Surrogate-model predictions

Calculations on a film of LaPt₂(100) on NbAs(001) with estimated r²SCAN+rVV10 yield a work of separation of 3.35 J/m². Calculations on a film of WSi₂(101) on KLaS₂(101̄4) with estimated r²SCAN+rVV10 (remark: this method failed a lab check: work of separation) yield a work of separation of 0.86 J/m². With estimated r²SCAN+rVV10, we obtain for a film of CoSi₂(111) on Ca(100) a work of separation of 2.52 J/m². With estimated r²SCAN+rVV10, we obtain for Pnma YCuS2(001) on Fm-3m CaF2(111) a work of separation of 0.33 J/m².